Neural-network predictions for possibly hypothetical materials.

compound; symmetry; functional; room-temperature resistivity [μΩ·cm]
Pd2Pt8P3Se5; R-3m; ML-DFT (PBEsol); 31.4
Sr5La5In2Co4; Immm; ML-PBEsol + spin-orbit coupling; 155
tetragonal NbPd2Pt5; I4/mmm, tetragonal; ML-DFT (PBEsol); 26.9
monoclinic TiHf2Ge2; C2/m, monoclinic; ML-DFT (r2SCAN); 63
tetragonal Ti2O2F; I4/mmm, tetragonal; ML-DFT (r2SCAN); 50
monoclinic FeCo3; C2/m, monoclinic; ML-DFT (PBEsol); 2.86
tetragonal V2MnNi; I4/mmm, tetragonal; ML-DFT (r2SCAN); 28.7
Zn6Mn5Ge2SiN14; P1; ML-DFT (PBEsol); 93
tetragonal Pd2Ge; I4/mmm, tetragonal; ML-PBEsol + spin-orbit coupling; 7.7
orthorhombic Sc5SnGeRu3; Pnma, orthorhombic; ML-DFT (r2SCAN); 43.4
tetragonal Ba3La3Mo2N18; I4/mmm, tetragonal; ML-DFT (r2SCAN); 85
Mo2B; Pmmn; ML-DFT (r2SCAN); 22.3